Output of a DFT surrogate for real and hypothetical materials (not calculations):

Crystal & Space group & Case & Functional & Migration energy barrier [eV] \\
\hline
Ba$_{3}$CaAlO$_{4}$(AsO$_{4}$) & Pc, monoclinic & O vacancy ($\mathrm{V_{O}}$) diffusion, ion charge: -2, path: the easiest & ML-r2SCAN on a learned potential's paths & 0.5 \\
ordered Hf$_{0.875}$Zr$_{0.125}$Te$_{2}$ & I$\bar{4}$m2, tetragonal & Te vacancy ($\mathrm{V_{Te}}$) diffusion, ion charge: -2, path: the easiest & ML-HSE06 on a learned potential's paths & 1.5 \\
strontium dialuminate & Pmn2$_{1}$, orthorhombic & Al vacancy ($\mathrm{V_{Al}}$) diffusion, ion charge: 2, path: the easiest & ML-r2SCAN on a learned potential's paths & 1.7 \\
magnesium molybdate & P2/c, monoclinic & O vacancy ($\mathrm{V_{O}}$) diffusion, ion charge: -2, path: the easiest & ML-r2SCAN on a learned potential's paths & 1.0 \\
In3AlAs4 & P-43m & Al migration by the interstitial mechanism, charge: 3, path: the easiest & ML-r2SCAN+rVV10 on a learned potential's paths & 1.3 \\
InAlO3 & Pnnm & Al migration by the vacancy mechanism, charge: 1, path: the easiest & ML-HSE06 on a learned potential's paths & 2.2 \\
K$_{2}$CuSb & Cmcm, orthorhombic & Cu vacancy ($\mathrm{V_{Cu}}$) diffusion, ion charge: 1, path: the easiest & ML-r2SCAN+rVV10 on a learned potential's paths & 1.1 \\
MoAl$_{5}$ & R$\bar{3}$c, rhombohedral & Al interstitial migration, path: the easiest & ML-r2SCAN on a learned potential's paths & 0.5 \\